Crystal; Symmetry; System; Functional; Result
Cs3TlCl6; P2_1/c, #14; -; ML-DFT (r2SCAN); average lattice thermal conductivity κL at 300 K without isotope scattering (Boltzmann transport equation, r2SCAN) 0.286 W m⁻¹ K⁻¹
SiCu3AuS2; P4/nmm, #129; (103)-oriented surface; ML-DFT-PBEsol; E_surf 0.42 J/m2
Rb2TlF3; C2/m, #12; -; ML-hybrid DFT (HSE06); estimated VBM–CBM gap 5.11 eV
Be dissolved in Pd at 500 K; -; -; ML-DFT (r2SCAN); free energy of grain boundary segregation -0.54 eV